Surrogate-model predictions for known or invented materials

Calculations on monoclinic Ca15Nb6Sb4O40 in No. 15 with ML-r²SCAN yield a vib. free energy (298 K) of 38 meV atom⁻¹.
With ML-r2SCAN+rVV10, we obtain for Mo2TeSe3 in Pbcm a vib. free energy (298 K) of -11 meV atom⁻¹.
Calculations on trigonal BaZnSnF6 in No. 143 with ML-r²SCAN yield a vib. free energy (298 K) of -14 meV atom⁻¹.
With ML-r2SCAN+rVV10, we obtain for tetragonal Cs8Na8S7O in No. 81 a vib. free energy (298 K) of -47 meV atom⁻¹.
With ML-r2SCAN+rVV10, we obtain for rhombohedral ordered CdTe0.5Se0.5 in No. 160 a vib. free energy (298 K) of -63 meV atom⁻¹.
With ML-r²SCAN, we obtain for monoclinic Ag2In2SnS6 in No. 12 a vib. free energy (298 K) of -26 meV atom⁻¹.
With ML-r²SCAN, we obtain for Cu2GeO3 in Cc a vib. free energy (298 K) of 15 meV atom⁻¹.
With ML-r²SCAN, we obtain for orthorhombic Rb2O2H2SCl4 in No. 36 a vib. free energy (298 K) of 28 meV atom⁻¹.
With ML-r²SCAN, we obtain for trigonal Ga4Ge3As2S14 in No. 162 a vib. free energy (298 K) of -8 meV atom⁻¹.
Calculations on Fe3CoSe4 in P-4 with ML-r²SCAN yield a vib. free energy (298 K) of -25 meV atom⁻¹.
Calculations on orthorhombic Cs3BP2 in No. 72 with ML-r2SCAN+rVV10 yield a vib. free energy (298 K) of -45 meV atom⁻¹.
With ML-r²SCAN, we obtain for Pr2OS2 in P21/c a vib. free energy (298 K) of -6 meV atom⁻¹.
With ML-r2SCAN+rVV10, we obtain for triclinic Sr2Bi2Te5 in No. 2 a vib. free energy (298 K) of -74 meV atom⁻¹.
Calculations on monoclinic As2TeSe2 in No. 12 with ML-r2SCAN+rVV10 yield a vib. free energy (298 K) of -49 meV atom⁻¹.
Calculations on tetragonal CaSi2B2C4 in No. 140 with ML-r²SCAN yield a vib. free energy (298 K) of 99 meV atom⁻¹.
Calculations on La2AcPuO8 in Cmm2 with ML-r²SCAN yield a vib. free energy (298 K) of 17 meV atom⁻¹.
With ML-r²SCAN, we obtain for tetragonal Sr2AlS4 in No. 139 a vib. free energy (298 K) of -15 meV atom⁻¹.
Calculations on monoclinic KCrSnO4 in No. 6 with ML-r2SCAN+U yield a vib. free energy (298 K) of 40 meV atom⁻¹.
With ML-r²SCAN, we obtain for K2O2H2SeCl4 in Cmc21 a vib. free energy (298 K) of 27 meV atom⁻¹.
With ML-r²SCAN, we obtain for orthorhombic Gd2Tl2MoW3O16 in No. 42 a vib. free energy (298 K) of 24 meV atom⁻¹.
Calculations on monoclinic MnB2O4 in No. 15 with ML-r2SCAN+U yield a vib. free energy (298 K) of 96 meV atom⁻¹.
Calculations on ScMnWClO6 in P-1 with ML-r²SCAN yield a vib. free energy (298 K) of 38 meV atom⁻¹.
With ML-r²SCAN, we obtain for monoclinic RbNa3Ge2Rh2S4 in No. 12 a vib. free energy (298 K) of -21 meV atom⁻¹.
With ML-r2SCAN+rVV10, we obtain for trigonal Mo2OSeS2 in No. 156 a vib. free energy (298 K) of 26 meV atom⁻¹.